Estimates, from a fitted model

For each compound: ML-estimated melting point [K]; ML-estimated incompressibility [GPa]
PtAl4Tb | 1700, 110
Pd5InHo2 | 1600, 122
Cs3GdBr6 | 1000, 13.9
Rh3Ru4 | 2100, 289
La2Cs2TeS3 | 1700, 35.5
Pm-3n Os3Si | 2300, 337
Tb3Sr5 | 1000, 18.0
TeOBr2 | 410, 12.9